These calculated values have been blurred a little, so none is exact

approximate HSE06 predicts that interstitial O in the first coordination shell of As substituting for Si in 4H-SiC [P63mc] has a thermodynamic +1/-1 level above the valence band of 1.74 eV.